Estimates for ideal, clean interfaces

Compound & Method & Work of separation [J/m²] \\
\hline
hexagonal Ru (10-11)/hexagonal Ti (10-10) stack & ML-estimated r2SCAN+rVV10 & 6.32 \\